Rough figures, taken from calculations and perturbed at random.

Approximate r²SCAN+rVV10 with HSE06 band edges predicts the electron barrier from PbZrO3 into CuAlO2 for R-3m CuAlO2(01-12) on Pbam PbZrO3(001) to be 1.2 eV.
Property: electron barrier from BaTiSi3O9 into SrH2; system: Pnma SrH2(001) on P-6c2 BaTiSi3O9(0001); approximate r²SCAN+rVV10 with HSE06 band edges value: about 1.1 eV.
Approximate r²SCAN+rVV10 with HSE06 band edges predicts the electron barrier from Nd2O2S into Bi2TeO6 for the orthorhombic Bi2TeO6(110)/trigonal Nd2O2S(0001) interface (remark: 4f levels left out) to be about -1.95 eV.
At the approximate r²SCAN+rVV10 with HSE06 band edges level, the electron barrier from ZnTe into Cs2PbCl6 for the cubic Cs2PbCl6(110)/zinc-blende ZnTe(110) interface is about -2.2 eV.
For the tetragonal BaZrN2(001)/rock-salt LiF(100) interface, we find the approximate r²SCAN+rVV10 with HSE06 band edges electron barrier from LiF into BaZrN2 to be about -4.7 eV.
Checked the approximate r²SCAN+rVV10 with HSE06 band edges electron barrier from NdOCl into CoCr2O4 for the cubic CoCr2O4(100)/PbFCl-type NdOCl(001) interface (remark: 4f levels left out) and got about -1.28 eV.
The electron barrier from Li3P into PbSe that approximate r²SCAN+rVV10 with HSE06 band edges assigns to the cubic PbSe(111)/hexagonal Li3P(10-10) interface is -0.52 eV.
Method: approximate r²SCAN+rVV10 with HSE06 band edges; property: electron barrier from LaYO3 into TiCoSb; structure: the cubic TiCoSb(110)/orthorhombic LaYO3(100) interface; value: -1.72 eV.
What does approximate r²SCAN+rVV10 with HSE06 band edges give for the electron barrier from SrZn2As2 into AuBr of the P-AuBr(001)/trigonal SrZn2As2(10-11) interface? -0.6 eV.
Question: For the cubic Mg2Ge(111)/tetragonal BaTiO3(210) interface, what is the electron barrier from BaTiO3 into Mg2Ge in approximate r²SCAN+rVV10 with HSE06 band edges? Answer: about 0.46 eV.
Approximate r²SCAN+rVV10 with HSE06 band edges electron barrier from BaMg2Bi2 into Ba2ZrO4 for the tetragonal Ba2ZrO4(001)/trigonal BaMg2Bi2(0001) interface: about -0.17 eV.
[approximate r²SCAN+rVV10 with HSE06 band edges] The electron barrier from InGaN2 into SiO2 for the SiO2(001) (P41212)/orthorhombic InGaN2(010) [wurtzite (10-10)] interface is 3.49 eV.
